Neural-network predictions for materials that may not exist (not simulated directly)

With ML-r²SCAN, we obtain for Y3In2Ga4 [P3m1] a product of resistivity and mean free path of 22.5 ×10⁻¹⁶ Ω m².
Calculations on IrZnAl4 [C2/m, monoclinic] with ML-r²SCAN yield an interband ε_2 averaged over 800–2500 nm of 23.8.